MgNiSnO(PO4)2 [Pnma] by ML-HSE06 -> estimated band gap 4.54 eV
RbYTe2 [R-3m] by ML-HSE06 -> estimated band gap 2.02 eV
Na4OF2 [I4/mmm] by ML-HSE06 -> estimated band gap 3.20 eV
Co2SiTeRh2O12 [Pmm2] by ML-HSE06 -> estimated band gap 0.22 eV
Sr3P4 [C2221] by ML-HSE06 -> estimated band gap 1.39 eV
BaSc2Te4 [Cmcm] by ML-HSE06 -> estimated band gap 0.66 eV
ordered Ta1.5Nb0.5Tl4S11 [P1] by ML-GW (G0W0 from r2SCAN) -> estimated band gap 1.81 eV
ordered Mg3As0.5P1.5 [Ia-3] by ML-HSE06 -> estimated band gap 2.11 eV
YNiZn [Pnma] by ML-HSE06 -> estimated band gap 0.00 eV
La2Al4Ge3O15 [C2] by ML-G0W0 with spin-orbit coupling -> estimated band gap 6.77 eV
TmLiGe [P-62m] by ML-HSE06 (remark: 4f levels left out) -> estimated band gap 0.00 eV
Li20Mg2U5Ga3O30 [C2] by ML-HSE06 -> estimated band gap 3.31 eV
SrSn3S4 [Pm] by ML-HSE06 -> estimated band gap 1.05 eV
CsCdSc2Cl8 [P1] by ML-HSE06 -> estimated band gap 1.28 eV
PbSi15F64 [P-43m] by ML-HSE06 -> estimated band gap 5.82 eV
ordered Si0.5Sn0.25Ge0.25Pt2 [R3m] by ML-HSE06 -> estimated band gap 0.00 eV